Estimated by a model fitted to DFT

Compound, Space group, Case, Method, Binding energy (positive if they attract) (between neutral defects) [eV]
HfO2, Pca21, W at a site normally held by Hf paired with the Ba_Hf substitutional defect at nearest-neighbour distance, ML-HSE06, 4.68
wurtzite AlN, -, C_N-Mo_Al complex, estimated HSE06, 3.17